The following values are all machine-learning estimates of the named functional's results, rather than calculations or measurements. Some random noise has been added.

Surrogate HSE06 puts the binding energy (energy released when two neutral defects form a neutral pair) for rock-salt MgO containing an empty Mg lattice site and the S_O substitutional defect as nearest neighbours at 1.08 eV.
The short answer is that the surrogate HSE06 pair binding energy (energy of the isolated neutral defects minus that of the neutral pair) for a defect pair in HfO2 (Pca21) with the Te-on-O substitution next to the W interstitial is about 0.19 eV.
In the case of C substituting for Ce and the H_O substitutional defect in adjacent positions in the CeO2 lattice, the pairing energy (isolated neutral defects minus neutral pair, positive if bound) from surrogate HSE06 is 4.09 eV.
When the 1NN complex of a single Sb atom replacing O with an extra Ag atom between lattice sites in Si2N2O (Cmc21) is treated with surrogate HSE06, the binding energy (separated minus paired, all defects neutral) is about 3.4 eV.
The surrogate HSE06 number for the defect binding energy (pair and separate parts all uncharged, positive means bound) of a single O interstitial in the first coordination shell of a single Ga vacancy in InGaZnO4 is 2.70 eV.
Based on surrogate HSE06, the binding energy (drop in energy from two distant neutral defects to one neutral pair) for interstitial F directly beside the Li interstitial in In0.5Ga0.5As, with In and Ga in alternate (001) planes (the real alloy is mostly random) is estimated at 1.0 eV.
